Properties predicted by machine learning for possibly hypothetical materials (not calculations)

[ML-DD-RSH-CAM] ilmenite-type CaSnO3, Cu_Ca (remark: further charges may be stable): (0/−) acceptor level above the valence band = 5.0 eV
[ML-DFT-r2SCAN] Sc5Nb3O12 [P1, triclinic]: κ_L (avg., isotopically pure, 300 K, r2SCAN-BTE) = 10 W/m·K
[ML-DD-RSH-CAM] CsKGa2Br8 [R-3, rhombohedral], Ga_i (remark: further charges may be stable): (0/−) acceptor level above the valence band = 5.1 eV
[ML-r2SCAN+rVV10 with HSE06 band edges] hexagonal Al5C3N(0001)/cubic Si(110) heterojunction, fit 2: hole barrier from Al5C3N into Si = -0.7 eV
[ML-HSE06+SOC] Zn0.6875Mg0.3125Se/AlAs0.75P0.125Sb0.125 heterojunction (substrate: In0.3125Al0.25Ga0.4375As(110)) (remark: this method failed a lab check): electron barrier from Zn0.6875Mg0.3125Se into AlAs0.75P0.125Sb0.125 = 0.2 eV
[ML-r2SCAN+rVV10] BiSnF5 [P2_1/c, monoclinic]: enthalpy of formation = -2.5 eV atom⁻¹
[ML-HSE06+SOC] In0.4375Al0.0625Ga0.5P/Zn0.1875Mg0.8125S0.875Se0.125 heterojunction (substrate: GaAs(001)) (remark: this method failed a lab check): electron barrier from In0.4375Al0.0625Ga0.5P into Zn0.1875Mg0.8125S0.875Se0.125 = 0.2 eV
[ML-r2SCAN+rVV10] Ga4SbP3 [P-43m, cubic], neutral V_Ga, at the Ga-rich extreme: defect formation energy = 3.3 eV